Estimates for ideal, clean interfaces

According to estimated r2SCAN+rVV10, Im-3m Li(110) with a Pm-3m SrTl(111) overlayer has a work of separation of 1.2 J/m².